Calculated results with some random noise added

Rh (space group Fm-3m), interstitial N atom, fcc
functional: approximate r2SCAN
energy barrier for diffusion (excluding formation) (in all three dimensions): 1.36 eV